Surrogate-model predictions for real and hypothetical materials (not calculations)

At the ML-r2SCAN+U level, RhCoBiO6 in No. 149 shows a maximum on-site magnetic moment of 0.81 μB.

According to ML-DFT-r2SCAN, ordered Mg0.5Cd0.5S in No. 156 has a mean LO phonon frequency ωLO of 41.3 meV.

According to ML-DFT-r2SCAN, SnAu3 in No. 71 has a volume-normalised absorption cross-section of a small spherical particle in water over 700–1350 nm of 2.73 μm²/μm³.

According to ML-r2SCAN+rVV10 with HSE06 band edges, Pnma PrScO3(101)/P63/m Ba4Ta2O9(0001) (remark: 4f levels left out) has a CBM of PrScO3 relative to Ba4Ta2O9 of 0.75 eV.

According to ML-r2SCAN+U, MoZrO4 in No. 2 has a ferromagnetic stabilization energy relative to the lowest competing magnetic order of -7 meV per magnetic atom.

At the ML-r2SCAN+rVV10 shifted to the HSE06 gap level, ZnF5 in No. 87 shows an ordinary refractive index at 589 nm of 2.11.

According to ML-r2SCAN+rVV10, Sc3TiMnP5 in R-3m has a ρ0λ product of 29.7 ×10⁻¹⁶ Ω m².

At the ML-r2SCAN shifted to the HSE06 gap level, BeHgSe2 in No. 65 shows an absorption coefficient at 589 nm from direct transitions of 1.9 per μm.

According to ML-DFT-r2SCAN, Zn4AuAg2 in No. 65 has a R(550 nm) of 73.0 %.

According to ML-DFT-r2SCAN, B10H18N2O2 in No. 2 has a r²SCAN bandgap excluding SOC of 4.88 eV.

At the ML-SCAN level, ordered MgSe0.5Te0.5 in No. 62 shows an average volume per atom of 29.9 A^3/atom.

At the ML-DFT-r2SCAN level, Cr2LaAgO8 in No. 62 shows a cohesive energy per atom of 5.18 eV/atom.